Estimates, from a fitted model

For each compound: ML-estimated band gap [eV]; ML-estimated compression modulus [GPa]; ML-estimated low-frequency dielectric constant
orthorhombic Ca1 Mn1 N4 Sn2 [Pna21, No. 33]: 1.38, 142, 18
Cs2CdSb(SH)S3: 2.82, 16.0, 9
ZnFe0.2In1.8Se4: 1.71, 40.2, 11
Na2 Te4 Zn3: 2.22, 28.2, 13
Na1 O3 Y1: 4.41, 80, 11
BaLi1.98Cu0.02GeSe4: 2.40, 35.3, 11
As4 Co3 F27: 4.62, 20.8, 4.5
Na0.5Sn0.2Ge0.8Pb1.75S4: 1.96, 31.6, 34
monoclinic Bi8 Cs2 Te13 [P21/m, No. 11]: 0.16, 25.9, 71
Ca0.56Fe0.44O [Fm-3m]: 1.93, 112, 15
C4 Mn1 O6: 4.24, 39.1, 4.6
O8 Te1 V2: 2.41, 56, 14
Cu2 Ho3 La1 O8: 1.81, 142, 21
N1 O7 Sb1 Se2: 3.71, 29.6, 10
Cs1 Se4 Si1 Sm1: 2.66, 21.7, 11
In1.8Ga0.2FeTe4: 0.90, 30.9, 14
Ag1 Bi1 Br6 Li2: 2.38, 22.8, 16
Al2Ag2Bi2Se3Br8: 1.89, 20.1, 13
Cu1.83Ag0.17ZnSiSe4: 2.22, 72, 10
K6V3.04Nb0.96Se22: 1.26, 18.2, 11
SrCd0.85Ca0.15B2O5: 4.44, 85, 9
Hg4PbSe3 [I4/mcm]: 0.70, 40.3, 34
BH8IO5: 5.00, 20.0, 5.0
Rb2Nb2In2O9: 3.81, 95, 14